Task: estimate the ML-r²SCAN result for monoclinic Ge2K2O6Zr (space group #12).
Answer: longitudinal wave velocity 5.8 km/s

Q: What does ML-r2SCAN+U shifted to the HSE06 gap give for cubic F6LaV (space group #225)?
A: The refractive index at a wavelength of 589 nm is 1.4.

Task: estimate the ML-r²SCAN result for Sc6IrCu5 (space group P63/m).
Answer: visible light transmittance of a 10 nm film 42 %

Task: estimate the ML-r2SCAN+U result for monoclinic Ca3FeO4 (space group #11).
Answer: Weiss temperature -68 K

Q: What does ML-r2SCAN with spin–orbit coupling give for Ag2Ga2Te3S (space group C2)?
A: The magnitude of the valence-band spin splitting is 31.9 meV.

Task: estimate the ML-r2SCAN shifted to the HSE06 gap result for orthorhombic GaKO4Si (space group #33).
Answer: optical birefringence (λ → ∞) 0.008

Task: estimate the ML-r2SCAN+rVV10 result for a hexagonal molybdenum ditelluride (0001)/cubic carbon(111) junction.
Answer: shortest distance across the interface 2.3 angstrom

Task: estimate the ML-r2SCAN shifted to the HSE06 gap result for orthorhombic AuCrFeS3 (space group #63).
Answer: birefringence at 589 nm 1.0